{"compound": "KTiCd₅Sb₄Mo₅", "space_group": "R3m", "method": "ML-DFT (PBEsol)", "formation energy [eV per atom]": -0.06}
{"compound": "SnNi₅", "space_group": "F-43m", "system": "(100) slab", "method": "ML-DFT (r2SCAN)", "work function [eV]": 4.69}
{"compound": "Ag₂Ga₂SSe₃", "space_group": "C2", "system": "Al atom occupying a Ga lattice site", "method": "ML-DD-RSH-CAM", "remark": "further charges may be stable", "transition level above valence band (+1/0) [eV]": 0.01}
{"compound": "TbMn₄", "space_group": "Imma", "system": "(001) slab", "method": "ML-DFT (r2SCAN)", "surface energy [J/m²]": 1.54}
{"compound": "MgSiAs₂(110)/KLaO₂(0001) junction", "method": "ML-r²SCAN+rVV10 with HSE06 band edges", "valence offset (film less substrate) [eV]": -0.63}
{"compound": "In0.1875Ga0.8125As0.25Sb0.75/In0.1875Ga0.8125P0.125Sb0.875 on AlAs0.125Sb0.875(001)", "method": "ML-HSE06 + SOC", "remark": "this method failed a lab check", "electron barrier from the first layer into the second [eV]": 0.17}
{"compound": "CaLa₃Sc₄Al₄Pt₈", "space_group": "P4/nmm", "method": "ML-DFT (r2SCAN)", "plasma frequency [eV]": 2.79}
{"compound": "Mg₂ZnSe₂O", "space_group": "Cmc2₁", "system": "P atom occupying a Se lattice site", "method": "ML-r²SCAN with HSE06 band edges", "remark": "further charges may be stable", "transition level above valence band (0/-1) [eV]": 1.41}
{"compound": "Ba₁₀Be₂Ge₃Sb₅As₅", "space_group": "P2₁/m", "method": "ML-r²SCAN+rVV10", "bulk modulus [GPa]": 36.1}
{"compound": "Sr₂Nb₅O₉(001) deposited on CaCrO₄(101)", "method": "ML-r²SCAN+rVV10 with HSE06 band edges", "remark": "this method failed a lab check", "electron barrier [eV]": 0.21}
{"compound": "ZrSiSe/single-layer GaSe junction", "method": "ML-r²SCAN+rVV10 with HSE06 band edges", "remark": "this method failed a lab check", "electron barrier [eV]": 1.60}
{"compound": "Mo(110)/single-layer MoTe₂ junction", "method": "ML-r²SCAN+rVV10", "unrelaxed work of separation [J/m²]": 1.59}